Estimates for ideal, clean interfaces

{"compound": "film of I4/mcm Nb5Si3(101) on Pm-3m LiTl(111)", "method": "estimated r2SCAN+rVV10", "work of separation [J m-2]": 2}